The numbers that follow are not calculations or measurements: all are machine-learned estimates of what the specified method would give. Some random noise has been added.

As for V₃B₂ (relaxed from COD 1510850) on Si(001) with tellurium substituting for Si at the interface (remark: an idealized interface), the dopant segregation energy with ML-r2SCAN meta-GGA comes out at -1.58 eV.
Method: ML-r2SCAN meta-GGA; property: interfacial segregation energy; structure: phosphorus on the Si sublattice at the junction of RhSi and Si(110) (remark: an idealized interface); value: -1.2 eV.
Going by ML-r2SCAN meta-GGA, the segregation energy (negative when the best interface site is more stable than a site inside the semiconductor) for substitutional antimony on the Si site placed at the a-Ga₂O₃-on-Si₃Ge(001) interface (remark: an idealized interface; a learned potential made the glass) should be about -0.5 eV.
The short answer is that the ML-r2SCAN meta-GGA segregation energy for nitrogen substituting for Si at the interface that SiGe(001) forms with a-Nb₀.₉Ti₀.₁O₂.₄₅ (remark: an idealized interface; a learned potential made the glass) is -3.12 eV.
The short answer is that the ML-r2SCAN meta-GGA segregation energy for the selenium-on-Si substitution at the Zr₅Ge₃/Si(111) interface (remark: an idealized interface) is -1.81 eV.
Estimated segregation energy (dopant energy at the best interface site minus that inside the semiconductor) for sulfur at an interstitial site at the SiGe(001) face beneath a layer of Rh₂Ge (Co2Si type) (remark: an idealized interface) (ML-r2SCAN meta-GGA): -2.58 eV.
The ML-r2SCAN meta-GGA functional places the segregation energy (minimum dopant energy over interface sites minus its energy within the semiconductor) for the carbon-on-Si substitution at the plane of contact between NiAl (CsCl type) and Si(110) (remark: an idealized interface) at about -1.1 eV.
For reference, the ML-r2SCAN meta-GGA minimum segregation energy (interface minus semiconductor interior, at the most favourable site) for one zinc atom in an interstitial position at the interface between RhSi and Si(001) (remark: an idealized interface) is about -2.4 eV.
Question: For the arsenic-on-Ge substitution sitting between the VNi₃ (relaxed from COD 1537762) film and the Ge(110) surface (remark: an idealized interface), what is the segregation energy per dopant atom in ML-r2SCAN meta-GGA? Answer: -0.9 eV.
The ML-r2SCAN meta-GGA functional places the energy of segregation (dopant at the optimal interface site minus dopant in the semiconductor) for a single lithium interstitial placed at the Yb-on-Si(111) interface (remark: an idealized interface) at -0.61 eV.
Using ML-r2SCAN meta-GGA, we find that the segregation energy for the YC₂/Ge(111) interface with a substitutional nitrogen atom (remark: an idealized interface) is about -4.6 eV.
Checked the ML-r2SCAN meta-GGA segregation energy per dopant atom for tin substituting for Si at the interface of ScNiSi (relaxed from COD 1523283) on Si(001) (remark: an idealized interface) and got -0.45 eV.
For the dopant segregation energy of interstitial fluorine at the interface between Ir and Si(111) (remark: an idealized interface), ML-r2SCAN meta-GGA yields -1.3 eV.
